# A fitted model's guesses for known or invented materials (not calculations)

Crystal; Symmetry; Functional; Remark; Minimum lattice thermal conductivity [W/(m K)]
Hf1 Sb1 Ti3; #12; ML-DFT (r2SCAN); probably metallic, and in good metals electrons carry most of the heat; 0.79
Ca1 La1 S4 Sc2; #10; ML-r²SCAN+rVV10; probably metallic, and in good metals electrons carry most of the heat; 1.0
Cu2 O8 Ru1 Si2; #82; ML-DFT (r2SCAN); -; 1.5
Sc6Si2TeO3; C2/m; ML-DFT (r2SCAN); probably metallic, and in good metals electrons carry most of the heat; 1.2
Al2 Lu1; #139; ML-DFT (r2SCAN); probably metallic, and in good metals electrons carry most of the heat; 0.9
CsMg(SO4)F; C2/c; ML-DFT (r2SCAN); -; 0.9
La5 Sn1 Te4; #87; ML-r²SCAN+rVV10; probably metallic, and in good metals electrons carry most of the heat; 0.43
Al2 Au1 Cu3; #99; ML-DFT (r2SCAN); probably metallic, and in good metals electrons carry most of the heat; 0.9
As3 B4 Co5 Nd3; #107; ML-DFT (r2SCAN); probably metallic, and in good metals electrons carry most of the heat; 1.1
Al2 Ca1 P4 Zn2; #12; ML-r²SCAN+rVV10; -; 1.0
Bi1 Ga4 Zn1; #12; ML-r²SCAN+rVV10; probably metallic, and in good metals electrons carry most of the heat; 0.43
Ni2 Pt3 Rh10 V2; #129; ML-DFT (r2SCAN); probably metallic, and in good metals electrons carry most of the heat; 1.2
Al6 Pt4 Ru9 Zr9; #44; ML-DFT (r2SCAN); probably metallic, and in good metals electrons carry most of the heat; 1.0
Ge1 La1 Mg3; #107; ML-DFT (r2SCAN); probably metallic, and in good metals electrons carry most of the heat; 0.74
As2 Rh1; #59; ML-DFT (r2SCAN); probably metallic, and in good metals electrons carry most of the heat; 1.0
Bi2 La1 Ni6 Zn9; #191; ML-DFT (r2SCAN); probably metallic, and in good metals electrons carry most of the heat; 0.75
Ni5 V4 W1; #123; ML-DFT (r2SCAN); probably metallic, and in good metals electrons carry most of the heat; 1.3
AlCaPS; P3m1; ML-r²SCAN+rVV10; -; 1.0
As10 Sb3 Zn6 Zr23; #107; ML-DFT (r2SCAN); probably metallic, and in good metals electrons carry most of the heat; 0.9
ZnSiO2(OH)2; Pc; ML-DFT (r2SCAN); -; 1.2
B1 Na1 Pd3; #191; ML-DFT (r2SCAN); probably metallic, and in good metals electrons carry most of the heat; 0.8
Nb1 O6 Ti1 Y1; #14; ML-r²SCAN+U; -; 1.6
LuB2C; Pbam; ML-DFT (r2SCAN); probably metallic, and in good metals electrons carry most of the heat; 1.9
GdYO2S; P3m1; ML-DFT (r2SCAN); -; 1.1
Al1 Ca2 Mn1 Pt15 Y3; #11; ML-DFT (r2SCAN); probably metallic, and in good metals electrons carry most of the heat; 0.68
GeSbSe4; Pm; ML-r²SCAN+rVV10; probably metallic, and in good metals electrons carry most of the heat; 0.36
Y2PdAgSb4; P-4m2; ML-r²SCAN+rVV10; probably metallic, and in good metals electrons carry most of the heat; 0.52
YGePd6Au; P-1; ML-DFT (r2SCAN); probably metallic, and in good metals electrons carry most of the heat; 0.70
Bi2 Pd1 Zn6; #189; ML-DFT (r2SCAN); probably metallic, and in good metals electrons carry most of the heat; 0.41
B1 Co1 Ni1; #62; ML-DFT (r2SCAN); probably metallic, and in good metals electrons carry most of the heat; 1.9
Co1 O3 Ti1; #8; ML-r²SCAN+U; -; 1.7
BaPd(SO3)2; C2/c; ML-DFT (r2SCAN); -; 0.62